| Formula | Method | Remark | Electron injection barrier [eV] |
|---|---|---|---|
| Si (001)–Ni4B3 interface | ML-r2SCAN with HSE06 band edges | this method failed a lab check | 0.5 |
| NiAs2 on Si(001), with segregated Sc | ML-r2SCAN with HSE06 band edges | this method failed a lab check | 0.4 |
| GaAs (110)–MgB2 interface | ML-r2SCAN with HSE06 band edges | this method failed a lab check | 0.6 |
| La4Rh3 on Ge(111) | ML-r2SCAN with HSE06 band edges | this method failed a lab check | 0.4 |